## CuPbO3 (No. 2)
ML-HSE06 results
predicted E_gap: 1.31 eV

## TlCoCrF6 (No. 12)
ML-HSE06 results
predicted E_gap: 4.30 eV

## Cu6MgGeTe8 (No. 216)
ML-HSE06 results
predicted E_gap: 0.00 eV

## KCa2PuO6 (No. 146)
ML-HSE06 results
predicted E_gap: 3.47 eV